Surrogate-model predictions

formula & space group & case & theory & remark & result \\
\hline
monoclinic HfO2 & - & Cd on Hf's site next to Nb on Hf's site & surrogate HSE06 & - & binding energy of the pair in charge state -1 0.69 eV \\
zinc-blende InP & F-43m & manganese replacing an indium atom paired with yttrium in place of one indium atom & ML-predicted HSE06 & - & binding energy (positive if they attract) (Mn_In(-1) + Y_In(0) → Mn_In–Y_In(-1)) 0.06 eV \\
α-quartz SiO2 & - & nearest-neighbor pair of a Na_i interstitial and substitutional F on the O sublattice & ML-estimated HSE06 & shallow levels aren't counted & transition level above valence band (0/-2) 7.59 eV \\
α-Al2O3 & - & C_i-O_i pair & estimated HSE06 & - & pair binding energy for a Fermi level at the conduction band's bottom -0.1 eV \\